1. aluminum titanium tantalum oxide glass (Ti/(Al+Ti+Ta) = 0.14, Ta/(Al+Ti+Ta) = 0.05): ML-r2SCAN+rVV10 (remark: a learned potential made the glass) formation energy -3.23 eV per atom
2. Si–Te–Se glass (6 at.% Si, 42 at.% Te and 52 at.% Se): ML-r2SCAN+rVV10 (remark: a learned potential made the glass) formation energy 0.03 eV per atom